| compound | functional | remark | density (d) [g/cc] |
|---|---|---|---|
| amorphous Co44Fe32P13B11 | ML-r2SCAN | a learned potential made the glass | 7.6 |
| amorphous Si-Te (45 at.% Te, balance Si) | ML-r2SCAN+rVV10 | a learned potential made the glass | 4.0 |
| amorphous As-Se-Ga (32 at.% Se and 31 at.% Ga, balance As) | ML-r2SCAN+rVV10 | a learned potential made the glass | 4.9 |
| amorphous aluminum germanium zirconium oxide (Al0.72Ge0.17Zr0.11O1.64) | ML-r2SCAN+rVV10 | a learned potential made the glass | 3.8 |
| amorphous Zn62Ge20Ga11Ag7 oxide | ML-r2SCAN+rVV10 | a learned potential made the glass | 5.4 |
| amorphous Hf27.8Al7Ba4.5Y1.6O31.3N27.8 | ML-r2SCAN+rVV10 | a learned potential made the glass | 8.1 |
| amorphous silicon sodium magnesium oxide (Si0.61Na0.25Mg0.14O1.485) | ML-r2SCAN+rVV10 | a learned potential made the glass | 2.4 |
| amorphous Sb7Ge17Se45S31 | ML-r2SCAN+rVV10 | a learned potential made the glass | 3.7 |
| amorphous Hf35.4Lu2.4Sr1.6O30.3N30.3 | ML-r2SCAN+rVV10 | a learned potential made the glass | 9.8 |
| amorphous Co67B23Si10 | ML-r2SCAN | a learned potential made the glass | 7.8 |
| amorphous Si86Sr14 oxynitride with 6% N | ML-r2SCAN+rVV10 | a learned potential made the glass | 2.7 |
| amorphous aluminum barium oxide (Al0.63Ba0.37O1.315) | ML-r2SCAN+rVV10 | a learned potential made the glass | 4.1 |
| amorphous aluminum boron germanium silicon oxide (Al0.7B0.12Ge0.12Si0.06O1.59) | ML-r2SCAN+rVV10 | a learned potential made the glass | 3.2 |
| amorphous Ag72Co22Ge6 oxide | ML-r2SCAN+rVV10 | a learned potential made the glass | 7.2 |
| amorphous Sr24Zr10.9Si8.7O42.9N13.5 | ML-r2SCAN+rVV10 | a learned potential made the glass | 4.4 |
| amorphous (Al0.74Ga0.26)2O3 | ML-r2SCAN+rVV10 | a learned potential made the glass | 3.7 |